These calculated values have been blurred a little, so none is exact

monoclinic HfO₂ [P2₁/c], migration of the Ta_{Hf}–V_{Hf} pair, -3 charge state; approximate r²SCAN; migration barrier (along [0 0 1]) 3.28 eV
α-Al₂O₃, F replacing O next to La replacing Al (F_{O}–La_{Al}); approximate HSE06; transition level above valence band (+1/-1) 7.09 eV